Within ML-DFT-r2SCAN, an YTe/GaN(0001) stack is found to have an energy per unit interface area of 0.56 J m⁻².
a WC/O-terminated diamond(100) stack was studied in ML-DFT-r2SCAN, where its energy per unit interface area equals -0.22 J m⁻².
Within ML-DFT-r2SCAN, a NiZn/CdZnTe₂(001) stack is found to have an energy per unit interface area of 0.92 J m⁻².
Within ML-DFT-r2SCAN, a NbGe₂/AlGaSb₂(110) stack is found to have an energy per unit interface area of 1.11 J m⁻².
Within ML-DFT-r2SCAN, Nb3Ga on c-BN(001) is found to have an energy per unit interface area of 3.39 J m⁻².
a La₄Rh₃/BeTe(001) stack was studied in ML-DFT-r2SCAN, where its energy per unit interface area equals -0.98 J m⁻².
a Nb₃Ir/ZnTe(110) stack was studied in ML-DFT-r2SCAN, where its energy per unit interface area equals 1.23 J m⁻².
Within ML-DFT-r2SCAN, TaPd3 on BeTe(001) is found to have an energy per unit interface area of 0.88 J m⁻².
Within ML-DFT-r2SCAN, FeAl on Si(001), with segregated Ir is found to have an energy per unit interface area of 0.46 J m⁻².
a Ti₂Ga/F-terminated diamond(111) stack was studied in ML-DFT-r2SCAN, where its energy per unit interface area equals -3.67 J m⁻².
Within ML-DFT-r2SCAN, a ZrAs/6H-SiC(0001̄) stack is found to have an energy per unit interface area of 2.00 J m⁻².
a NiP/GaN(101̄0) stack was studied in ML-DFT-r2SCAN, where its energy per unit interface area equals 1.55 J m⁻².
Within ML-DFT-r2SCAN, a Sb/AlGaAs₂(110) stack is found to have an energy per unit interface area of 0.65 J m⁻².
Within ML-DFT-r2SCAN, a MgAu/AlGaN₂(0001̄) stack is found to have an energy per unit interface area of 1.50 J m⁻².
a Sc₃CoC₄/GaAs(110) stack was studied in ML-DFT-r2SCAN, where its energy per unit interface area equals -0.06 J m⁻².
Within ML-DFT-r2SCAN, an IrGe/AlN(0001) stack is found to have an energy per unit interface area of 2.04 J m⁻².
a LaH₂/AlGaAs₂(001) stack was studied in ML-DFT-r2SCAN, where its energy per unit interface area equals -0.78 J m⁻².
Gd3Si5 on CdTe(001) was studied in ML-DFT-r2SCAN, where its energy per unit interface area equals -0.06 J m⁻².
Within ML-DFT-r2SCAN, LuSi on ZnTe(001) is found to have an energy per unit interface area of 0.08 J m⁻².
a Sc/GaN(0001̄) stack was studied in ML-DFT-r2SCAN, where its energy per unit interface area equals -5.01 J m⁻².
a ScNiSi/SiGe(100) stack was studied in ML-DFT-r2SCAN, where its energy per unit interface area equals 0.79 J m⁻².
ScAg4 on InAlAs2(001) was studied in ML-DFT-r2SCAN, where its energy per unit interface area equals 0.24 J m⁻².
Within ML-DFT-r2SCAN, a NiSb/H-terminated diamond(110) stack is found to have an energy per unit interface area of -0.12 J m⁻².
a Dy/α-Ga₂O₃(112̄0) stack was studied in ML-DFT-r2SCAN, where its energy per unit interface area equals -7.10 J m⁻².
a TiNi/AlGaN₂(0001) stack was studied in ML-DFT-r2SCAN, where its energy per unit interface area equals -0.79 J m⁻².
Within ML-DFT-r2SCAN, Ti5Si3 on GaN(000-1) is found to have an energy per unit interface area of 0.45 J m⁻².
a SrSi/InAlAs₂(110) stack was studied in ML-DFT-r2SCAN, where its energy per unit interface area equals -0.51 J m⁻².
an Ir/3C-SiC(110) stack was studied in ML-DFT-r2SCAN, where its energy per unit interface area equals 1.45 J m⁻².
Within ML-DFT-r2SCAN, a Lu₅Si₃/diamond(100) stack is found to have an energy per unit interface area of 3.60 J m⁻².
a LaIr₂/AlSb(110) stack was studied in ML-DFT-r2SCAN, where its energy per unit interface area equals 0.21 J m⁻².
V2Ga5 on c-BN(110) was studied in ML-DFT-r2SCAN, where its energy per unit interface area equals 3.64 J m⁻².
Within ML-DFT-r2SCAN, a CoSi/AlGaN₂(0001) stack is found to have an energy per unit interface area of 2.00 J m⁻².